According to ML-r²SCAN, Y6AgPd10Au13 in C2/m, monoclinic has a modulus of rigidity of 41.1 GPa.
At the ML-r²SCAN level, LaAl3C3 in P-6m2, hexagonal shows a modulus of rigidity of 113 GPa.
At the ML-r²SCAN level, U4Nb7Si6 in Im-3m, cubic shows a modulus of rigidity of 83 GPa.
According to ML-PBEsol, V4WRu5 in P4/mmm, tetragonal has a modulus of rigidity of 102 GPa.
According to ML-r2SCAN+U, H2NiRhO6 in P21/c has a modulus of rigidity of 67 GPa.
At the ML-r2SCAN+rVV10 level, Rb3NbTe4 in I-43m, cubic shows a modulus of rigidity of 6.0 GPa.
At the ML-r²SCAN level, LiBaAgSnSe4 in Cc, monoclinic shows a modulus of rigidity of 13.8 GPa.
According to ML-r²SCAN, Zr6AgZn5 in C2/m, monoclinic has a modulus of rigidity of 36.0 GPa.
At the ML-PBEsol level, Ru2GaSn in Fm-3m, cubic shows a modulus of rigidity of 90 GPa.
According to ML-r2SCAN+rVV10, Au12SiSn6 in R-3 has a modulus of rigidity of 18.0 GPa.
According to ML-r²SCAN, SrLa2ZnO5 in I4/mcm, tetragonal has a modulus of rigidity of 57 GPa.
According to ML-r2SCAN+rVV10, CaSr3Sb2O in I4mm, tetragonal has a modulus of rigidity of 31.4 GPa.